Machine-learning estimates, not calculations

Crystal & Functional & Remark & W$_{sep}$ [J m-2] \\
\hline
MoN (11-20) [P6$_{3}$mc]/Li$_{2}$O (111) [Fm-3m] & estimated r²SCAN+rVV10 & this method failed a lab check: work of separation & 1.47 \\
Tl (0001) deposited on Zr-ended SrZrO$_{3}$ (010) & estimated r²SCAN+rVV10 & this method failed a lab check: a work of adhesion's change between two substrates & 0.61 \\
Ag$_{2}$F (10-10) [P-3m1]/TiSi$_{2}$ (010) [Fddd] & estimated r²SCAN+rVV10 & - & 2.16 \\
LaCu$_{2}$ (0001) [P6/mmm]/HfS$_{2}$ (0001) [P-3m1] & estimated r²SCAN+rVV10 & this method failed a lab check: work of separation & 1.61 \\
Be (0001) [P6$_{3}$/mmc]/SrZnO$_{2}$ (100) [Pnma] & estimated r²SCAN+rVV10 & this method failed a lab check: work of separation & 1.8 \\
Pm-3m YbIn(111) on Fm-3m Li3Sb(111) & estimated r²SCAN+rVV10 & this method failed a lab check: work of separation & 1.09 \\
TaN (100) [Fm-3m]/Ti$_{2}$O (0001) [P-3m1] & estimated r²SCAN+rVV10 & - & 4.33 \\
TaS$_{2}$ (0001) [P6$_{3}$/mmc]/Al (111) [Fm-3m] & estimated r²SCAN+rVV10 & - & 1.19 \\
Fm-3m TaN(100) on C2/m In2Ge2O7(111) & estimated r²SCAN+rVV10 & this method failed a lab check: work of separation & 2.17 \\
La(001) on ZnTiO3(0001) (ilmenite structure) & estimated r²SCAN+rVV10 & this method failed a lab check: a work of adhesion's change between two substrates & 2.24 \\
ScTaO$_{4}$ (11-1) [P2/c]/MgGeP$_{2}$ (101) [I-42d] & estimated r²SCAN+rVV10 & - & 0.99 \\
CuAl$_{2}$ (101) [I4/mcm]/Re (0001) [P6$_{3}$/mmc] & estimated r²SCAN+rVV10 & - & 4.03 \\
SrNb$_{4}$O$_{6}$ (001) [P4/mmm]/LuS (100) [Fm-3m] & estimated r²SCAN+rVV10 & - & 1.58 \\
TaC (100) [Fm-3m]/CuTe (001) [Pmmn] & estimated r²SCAN+rVV10 & - & 0.87 \\
Fd-3m MgCu2(110) on Fm-3m Rh(111) & estimated r²SCAN+rVV10 & - & 3.74 \\
Ru (0001) deposited on La-ended La$_{2}$SiO$_{5}$ (010) & estimated r²SCAN+rVV10 & this method failed a lab check: a work of adhesion's change between two substrates & 1.13 \\
YB$_{4}$ (110) [P4/mbm]/Ti$_{6}$Ge$_{5}$ (010) [Ibam] & estimated r²SCAN+rVV10 & - & 3.09 \\
CdSe (10-10) [P6$_{3}$mc]/BiPO$_{4}$ (10-10) [P3$_{1}$21] & estimated r²SCAN+rVV10 & - & 0.39 \\
FeNi (101) [P4/mmm]/ThSiO$_{4}$ (110) [I4$_{1}$/amd] & estimated r²SCAN+rVV10 & this method failed a lab check: work of separation & 1.23 \\
Hf$_{2}$Si (001) [I4/mcm]/OsSi (100) [P2$_{1}$3] & estimated r²SCAN+rVV10 & this method failed a lab check: work of separation & 5.55 \\
Pm-3m HoMg(100) on P42/n Zr3Si(100) & estimated r²SCAN+rVV10 & - & 2.72 \\
P6/mmm LaCu2(10-11) on P63/mmc AuSn(10-11) & estimated r²SCAN+rVV10 & - & 2.2 \\
AlSb (100) [F-43m]/AlO$_{2}$H (100) [Pnma] & estimated r²SCAN+rVV10 & - & 0.62 \\
YB$_{4}$ (001) [P4/mbm]/PdGa (110) [P2$_{1}$3] & estimated r²SCAN+rVV10 & - & 2.96 \\